Estimates, from a fitted model

ML-estimated band-gap energy [eV]
Rb2Sn2(BrCl)3 | 2.7
Bi0.9Sb0.1Br | 0.54
CdAl4As4O (R3m) | 1.7
Al2Na2Bi2S3Cl8 | 2.5
Ag2YAlTe4 | 1.4
PPb0.5In0.5Se3 | 1.7
NbAg3Se4 | 2.0
Ba3Sm2(AsS4)4 | 2.5
O6ReSbSc | 1.5
MnPO3 | 5.5
monoclinic Sr2CaWO4.8S1.2 (P2_1/c, #14) | 2.5
GaInSe3 | 2.1
NaGaS2 (I4/mcm) | 3.7
LaNb3Bi11ClO25 | 2.9
K3Sc2SiSbSe4 | 1.2
CaAgClO | 3.5
Rb2Hg3Te4 (Ibam) | 1.7
Eu0.01Y0.99PO4 | 8.6
Mg0.9Cd0.1SiAs2 | 1.9
Mg0.98Pb0.02Ce2Se4 | 2.0
Cu0.26Zn0.74SeO3 | 3.0
GeS0.11Se0.89 | 1.2
Al0.58In0.42N | 3.2
TlTbTe1.8Se0.2 | 0.9